Learned estimates of DFT results (not simulated directly).

When CrGaNiPd<sub>2</sub>F<sub>10</sub> (P-1, no. 2) (calculated at 300 K) is calculated with ML-r²SCAN+U, the LTC along the c-axis is 4.3 W/(m K). We ran ML-r²SCAN+U on Co<sub>2</sub>(PO<sub>4</sub>)Cl (P2<sub>1</sub>/m, no. 11) (calculated at 300 K) and found that its LTC along the c-axis is 2.80 W/(m K). We ran ML-r²SCAN on CaPdCrO6 (P-31c) (at 300 K) and found that its LTC along the c-axis is 3.8 W/(m K). We ran ML-r²SCAN on Ga(SeO<sub>4</sub>)F (C2/c, no. 15) (calculated at 300 K) and found that its LTC along the c-axis is 4.8 W/(m K). We ran ML-r²SCAN+U on Ca<sub>2</sub>W<sub>3</sub>O<sub>8</sub> (calcium tungsten oxide) (P-1, no. 2) (calculated at 300 K) and found that its LTC along the c-axis is 7.6 W/(m K). When Co<sub>2</sub>(AsO<sub>4</sub>)Br (P2<sub>1</sub>/m, no. 11) (calculated at 300 K) is calculated with ML-r²SCAN+U, the LTC along the c-axis is 3.12 W/(m K). When Cs<sub>4</sub>MgO<sub>4</sub> (cesium magnesium oxide) (P4<sub>2</sub>/nmc, no. 137) (calculated at 300 K) is calculated with ML-r²SCAN+U, the LTC along the c-axis is 0.77 W/(m K). We ran ML-r²SCAN on La2BiTaO7 (C2221) (at 300 K) and found that its LTC along the c-axis is 1.60 W/(m K).